Wherever a method is named below, the value is a machine-learned estimate of what it would give, not a calculation or measurement. Some random noise has been added.

The table lists the ML-estimated r2SCAN+rVV10 separation energy per unit area (after relaxation, impurity kept on the side that minimizes the energy) for the Na(110)/Sc<sub>2</sub>O<sub>3</sub>(110) boundary decorated with a sheet density of 1.1e15 nitrogen atoms per cm² (remark: this method failed a lab check: a work of adhesion's change between two substrates) as 0.81 J/m².
The work of separation obtained with ML-estimated r2SCAN+rVV10 for the La(111)/Ti-ended TiB<sub>2</sub>(0001) junction incorporating 8.4e14 fluorine atoms per square centimetre (remark: this method has passed no lab check, and failed one on pairs that react) is about 1.4 J/m².
If you need the relaxed work of separation for a film of Re(0001) on MoC(10-10) with nitrogen at 3/4 monolayer coverage at the interface (remark: this method has passed no lab check, and failed one on pairs that react), ML-estimated r2SCAN+rVV10 gives about 2.8 J/m².
The interfacial work of separation (both surfaces relaxed, impurity retained by the one that binds it more strongly) for Ga(010) on WSi<sub>2</sub>(101) with 3/4 ML of sulfur trapped beneath the film (remark: this method has passed no lab check, and failed one on pairs that react), according to ML-estimated r2SCAN+rVV10, is 0.8 J/m².
The entry for Li(110) bonded to AlN(11-20) with a sheet density of 1.1e15 nitrogen atoms per cm² in between (remark: not checked against measurements) records the ML-estimated r2SCAN relaxed work of adhesion as about 0.3 J/m².
The predicted relaxed separation work for Co(0001) on TaN-ended Ta<sub>2</sub>N(-12-11) with an amount of chlorine equivalent to 0.58 ML between them (remark: not checked against measurements), using ML-estimated r2SCAN, is 0.5 J/m².
For the relaxed film-substrate work of separation of In(101) in contact with VN(001) across an interface containing 0.43 ML of aluminum (remark: this method has passed no lab check, and failed one on pairs that react), ML-estimated r2SCAN+rVV10 yields 1.54 J/m².
System: K(110) on Si-ended La<sub>2</sub>SiO<sub>5</sub>(010) with chlorine impurities at 9.7e14 cm⁻² between them (remark: not checked against measurements); functional: ML-estimated r2SCAN; relaxed film-substrate work of separation: 0.56 J/m².
ML-estimated r2SCAN+rVV10 relaxed work of separation (cost per unit area of detaching the film, with the impurity on the more favourable face) for Rh(001) bonded to LaScO<sub>3</sub>(100) with chlorine at a dose of 6.6e14 cm^-2 in between (remark: this method failed a lab check: a work of adhesion's change between two substrates): 0.81 J/m².
We report the ML-estimated r2SCAN+rVV10 film-substrate work of separation (including relaxation, with the impurity remaining on the surface where it is more stable) for an overlayer of RuAl(110) on baddeleyite-structured HfO<sub>2</sub>(111) with fluorine at a dose of 4.1e14 cm^-2 at the buried interface (remark: this method failed a lab check: a work of adhesion's change between two substrates) as about 1.6 J/m².
The ML-estimated r2SCAN result for the relaxed interfacial work of separation of Ga(010) deposited over a sheet density of 4.9e14 carbon atoms per cm² on WSi<sub>2</sub>(101) (remark: not checked against measurements) is 1.93 J/m².
Method: ML-estimated r2SCAN; property: relaxed work of separation; structure: a layer of Ru(0001) on a substrate of LiTaO<sub>3</sub>(10-10) with an amount of fluorine equivalent to 0.38 ML sandwiched between them (remark: not checked against measurements); value: 1.15 J/m².
The relaxed interfacial work of separation for the Au(111)-on-SrO(001) interface carrying a sheet density of 7.6e14 carbon atoms per cm² (remark: not checked against measurements), according to ML-estimated r2SCAN, is 0.08 J/m².
The work of separation after relaxation for a layer of TiAl(101) on a substrate of TaN-ended Ta<sub>2</sub>N(11-21) with chlorine at 0.81 monolayer coverage sandwiched between them (remark: not checked against measurements), according to ML-estimated r2SCAN, is about 1.1 J/m².
ML-estimated r2SCAN+rVV10 puts the relaxed work of separation (impurity left on the energetically preferred surface) for Tl(0001) on KBr(001) with 1.42 ML of phosphorus where the two meet (remark: this method failed a lab check: a work of adhesion's change between two substrates) at 0.4 J/m².
The predicted relaxed separation work (lower of the values for leaving the impurity on the film or on the substrate) for the Rh(001)/ScPO<sub>4</sub>(100) interface after the addition of 7.0 atoms/nm² of nitrogen (remark: this method failed a lab check: a work of adhesion's change between two substrates), using ML-estimated r2SCAN+rVV10, is 0.8 J/m².
With exchange and correlation described by ML-estimated r2SCAN+rVV10, the interfacial work of separation for Rh(111) bonded to TiN(001) with carbon at 0.13 monolayer coverage in between (remark: this method has passed no lab check, and failed one on pairs that react) is about 2.8 J/m².
We consider Li(110) on Nb-ended NbB<sub>2</sub>(0001) with 13.2 atoms/nm² of sulfur where the two meet (remark: this method has passed no lab check, and failed one on pairs that react), for which the ML-estimated r2SCAN+rVV10 film-substrate work of separation (including relaxation, with the impurity remaining on the surface where it is more stable) is 2.63 J/m².
